monoclinic NbAs₂(001) contact on cubic InAs(110); ML-r²SCAN+rVV10 with HSE06 band edges (remark: this method failed a lab check); Schottky barrier Φn -0.26 eV
silicon tantalum magnesium oxynitride glass (Si₀.₈Ta₀.₁₃Mg₀.₀₇O₁.₆₅₆N₀.₂₂₆); ML-r2SCAN meta-GGA (remark: a learned potential made the glass); ΔEf -2.64 eV atom⁻¹